# Values estimated by a neural network for possibly hypothetical materials (not calculations)

We ran ML-r2SCAN with HSE06's shift on amorphous Ta69Ge14Te17 (remark: a learned potential made the glass; this method failed a lab check) and found that its predicted Tauc gap is 2.5 eV.
We ran ML-r2SCAN+rVV10 with HSE06 band edges on a film of TaS2(0001) on Ag2O(110) (remark: this method failed a lab check) and found that its electron barrier is 0.6 eV.
We ran ML-r2SCAN on Sc4Sn3GeS4 [C2/m] and found that its predicted band gap is 0.0 eV.
We ran ML-r2SCAN on a learned potential's paths on Zr migration by the vacancy mechanism in Sr2ZrGeO6 [R-3] (charge: 2, path: the easiest) and found that its migration barrier is 3.3 eV.
When ScAl3Ni8 [P3m1] is calculated with ML-r2SCAN, the formation energy is -0.4 eV per atom.
We ran ML-r2SCAN on glassy Fe0.66Si0.14Ni0.12Nb0.08 (remark: a learned potential made the glass; the modulus is about 15% above a fully relaxed glass's) and found that its Young's modulus is 150 GPa.
We ran ML-r2SCAN on Ca3Nb4O12F2 [No. 15] and found that its bulk modulus is 114 GPa.
When AgCr2F7 [No. 198] is calculated with ML-r2SCAN+D4, the formation energy is -2.7 eV per atom.
We ran ML-HSE06 on gadolinium replacing barium in Ba3(AsO4)2 [No. 166] (remark: further charges may be stable; 4f levels left out) and found that its transition level above valence band (+1/0) is 4.7 eV.
We ran ML-r2SCAN on a neutral Ag vacancy in Sc4Ag3Al [P4/mmm] (Ag-rich) and found that its formation energy is 1.3 eV.
When the O-terminated diamond(001)–Be2Fe interface is calculated with ML-r2SCAN with HSE06 band edges (remark: this method failed a lab check), the electron barrier is 2.7 eV.
When the (021) surface of VRuB2 [Pmc21] is calculated with ML-PBEsol, the surface energy is 2.8 J/m².
We ran ML-r2SCAN with HSE06 band edges on nickel replacing dysprosium in C-type Dy2O3 (at the chemical potential limit most favorable to the defect) (remark: further charges may be stable) and found that its formation energy with Fermi level in mid gap is 1.5 eV.
We ran ML-r2SCAN on a neutral vacancy on the nickel sublattice in YNi2Sb2 [No. 139] (Ni-rich growth conditions) and found that its formation energy is -0.1 eV.
When Y3ScZn6Pt2Au2 [No. 147] is calculated with ML-PBEsol, the bulk modulus is 104 GPa.
We ran ML-r2SCAN+rVV10 on Sc0.66Bi0.34Ox glass (remark: a learned potential made the glass) and found that its formation energy is -2.9 eV/atom.
We ran ML-r2SCAN+rVV10 on P0.75Ti0.25O2.38 glass (remark: a learned potential made the glass) and found that its Young's modulus is 62 GPa.
We ran ML-r2SCAN on the (001) surface of AcAl2 [I41/amd] and found that its surface energy is 1.1 J/m².
We ran ML-r2SCAN+rVV10 on Rb4TlGa3Bi4 [No. 99] and found that its bulk modulus is 18 GPa.
When BCuAl7O14H5 [No. 160] is calculated with ML-HSE06, the predicted band gap is 4.1 eV.
We ran ML-r2SCAN on Mn4Al12Ga4Ni3Pt [No. 55] and found that its plasma frequency is 2.6 eV.
We ran an ML model of an optimally tuned hybrid with spin-orbit coupling on LiMgP [No. 194] and found that its predicted band gap is 2.4 eV.
When CaGa8Cu4 [I4/mmm] is calculated with ML-r2SCAN, the plasma frequency is 5.6 eV.
We ran an ML model of the study of a defect (r2SCAN, against HSE06's band edges) on aluminum replacing gallium in In3GaP4 [No. 215] (remark: further charges may be stable) and found that its defect's formation energy in mid-gap, under the growth that favours it is -0.1 eV.